ML-DFT (r2SCAN) predicts that Ba9Sr6Pb5O5 (space group Imma) has an incompressibility of 37.2 GPa.
ML-DFT (r2SCAN) predicts that LaNi2Cu4 (space group I4/mmm) has an incompressibility of 127 GPa.
ML-DFT (r2SCAN) predicts that La6Sr5Sc (space group Immm) has an incompressibility of 18.3 GPa.
ML-DFT (r2SCAN) gives Sc2CrRuPt2Al2 (space group P-4m2) an incompressibility of 159 GPa.
ML-DFT (r2SCAN) predicts that CaPt4Ga2 (space group I4/mmm) has an incompressibility of 156 GPa.
ML-DFT (r2SCAN) gives In2AlS4 (space group Fd-3m) an incompressibility of 72 GPa.
ML-r2SCAN+rVV10 predicts that Sc3Se3S (space group Amm2) has an incompressibility of 71 GPa.
ML-DFT (r2SCAN) predicts that Cr2MnFeSi2 (space group P4mm) has an incompressibility of 132 GPa.
ML-DFT (r2SCAN) gives Zn3CdCuSe3 (space group P-1) an incompressibility of 49.6 GPa.
ML-DFT (r2SCAN) predicts that LiGa3O6 (space group I41/amd) has an incompressibility of 149 GPa.
ML-DFT (r2SCAN) gives SbGeS (space group P213) an incompressibility of 32.8 GPa.
ML-r2SCAN+rVV10 gives RbAuTe (space group P63/mmc) an incompressibility of 32.6 GPa.